# Estimates from a network trained on simulations for possibly hypothetical materials

With ML-r2SCAN+rVV10, we obtain for an Au (111) coating on Sr2TiO4 (001) (K2NiF4 structure) (remark: this method failed a lab check) a work of separation of 0.82 J m-2.
With ML-HSE06 + spin-orbit coupling, we obtain for the interface of CdS0.3125Se0.6875 with Al0.875Ga0.125Sb, pseudomorphic on GaSb(001) (remark: this method failed a lab check) a conduction band offset of Al0.875Ga0.125Sb with respect to CdS0.3125Se0.6875 of 1.24 eV.
Calculations on the (010) surface of orthorhombic ZrTi2C3 [Immm] with ML-r2SCAN meta-GGA yield a surface energy per unit area of 1.69 J m-2.
Calculations on a Bi (0001) coating on Mg-terminated KMgF3 (001) (cubic perovskite structure) with ML-r2SCAN+rVV10 with HSE06 band edges yield a Schottky barrier Φ_n of 4.97 eV.
Calculations on Fe (110) on a Na2S (110) substrate, lattice match 3 with ML-r2SCAN+rVV10 (remark: this method failed a lab check) yield a work of separation of 1.12 J m-2.
Calculations on orthorhombic AgMgUS4 [Imma] (calculated at 300 K) with ML-r2SCAN meta-GGA yield a lattice contribution to thermal conductivity in the isotopically pure limit of 2.08 W/m-K.
With ML-r2SCAN meta-GGA, we obtain for MoNi3 on 3C-SiC (001) an interfacial energy per unit area (γ_int) of 1.28 J m-2.
Calculations on Pd vacancy (V_Pd) diffusion in tetragonal TiPd8 [I4/mmm] (path: the easiest) with ML-r2SCAN on a learned potential's paths yield a diffusion energy barrier of 0.94 eV.
With ML-r2SCAN with HSE06 band edges, we obtain for a vacancy on the Si sublattice (V_Si) in LaSiBO5 stillwellite [P31] (at the chemical potential limit most favorable to the defect) (remark: further charges may be stable) a defect formation energy E^f for a mid-gap Fermi level of 1.59 eV.
With ML-r2SCAN+rVV10, we obtain for monolayer ZrS2 on a TaS2 electrode a W_ad (unrelaxed) of 0.26 J m-2.
With ML-r2SCAN meta-GGA, we obtain for the amorphous HfO2/crystalline HfMoC2 interface (remark: a learned potential made the glass; this method failed a lab check) an EWF of 4.15 eV.
With ML-r2SCAN+U+rVV10, we obtain for orthorhombic Na5Fe2Ag5Cl8F8 [Pccm] a CBM effective mass of 34 m0.
With ML-r2SCAN meta-GGA, we obtain for the amorphous HfSiO4/Sr3Pd interface (remark: a learned potential made the glass; this method failed a lab check) an EWF of 3.64 eV.
With ML-r2SCAN+rVV10 with HSE06 band edges, we obtain for monolayer MoSi2N4 on a Td-WTe2 electrode (remark: this method failed a lab check) a Schottky barrier Φ_n of 0.95 eV.
With ML-r2SCAN with HSE06 band edges, we obtain for Nb2Se on Si(110) (remark: this method failed a lab check) a Schottky barrier Φ_n of 0.41 eV.
Calculations on interstitial H (H_i) in cubic hafnium tungstate [P213] with ML-r2SCAN with HSE06 band edges (remark: further charges may be stable) yield an E(0/-) - E_VBM of 4.62 eV.
Calculations on monoclinic Cs4V2Te7 [C2/m] with ML-r2SCAN+rVV10 yield a predicted E_g of 0.59 eV.
Calculations on amorphous S52Mg48 oxynitride with 28% N with ML-r2SCAN meta-GGA (remark: a learned potential made the glass) yield an energy of formation of -2.07 eV/atom.
Calculations on Sc12Al2Pd5Ru5 [Immm] with ML-r2SCAN meta-GGA yield a predicted E_g of 0.00 eV.
Calculations on a dilute Ge solute in cubic silver [Fm-3m] with ML-r2SCAN meta-GGA yield a solution enthalpy referenced to the pure solute element of 0.46 eV.
With ML-r2SCAN meta-GGA, we obtain for triclinic C8H7N3O3S [P-1] an ion-clamped dielectric constant (r²SCAN) of 3.13.
With ML-HSE06 hybrid DFT, we obtain for monoclinic LaAg3Cl6 [C2] a predicted E_g of 3.96 eV.
With ML-r2SCAN meta-GGA, we obtain for monoclinic Na3Cu3O4 [C2/m] an incompressibility of 72 GPa.
With ML-r2SCAN with HSE06 band edges, we obtain for W on Nb's site in CuNb3O8 [P21/c] (remark: further charges may be stable) an E(+/0) - E_VBM of 1.31 eV.
Calculations on orthorhombic HfCu2O4 [Pnma] with ML-r2SCAN+U, with HSE06's ε∞ yield a static dielectric constant of 14.7.
With ML-r2SCAN+rVV10, we obtain for tetragonal Ba3Ir4B4 [I4/mmm] a formation energy of -0.53 eV/atom.
With ML-r2SCAN meta-GGA, we obtain for the amorphous ZrO2/Mg3Sn interface (remark: a learned potential made the glass; this method failed a lab check) an EWF of 3.48 eV.
With ML-r2SCAN meta-GGA, we obtain for hexagonal Ca5CdPb3 [P63/mcm] a predicted E_g of 0.00 eV.
With ML-r2SCAN+rVV10, quasi-harmonic to first order, we obtain for orthorhombic KDyCdTe3 [Cmcm] an average linear CTE at 300 K (r2SCAN) of 20.6 ppm/K.
Calculations on a-Hf20.6Si7.8Nb4.2O67.4 with ML-r2SCAN with HSE06's shift (remark: a learned potential made the glass; this method failed a lab check) yield a predicted Tauc bandgap E_g of 4.54 eV.
With ML-r2SCAN meta-GGA, we obtain for cubic ruthenium diselenide [Pa-3] an ion-clamped dielectric constant (r²SCAN) of 16.0.
With ML-r2SCAN meta-GGA, we obtain for a neutral vacancy on the Ni sublattice (V_Ni) in tetragonal NiGa5 [I4/mcm] (Ni-rich growth conditions) an E_f of 1.54 eV.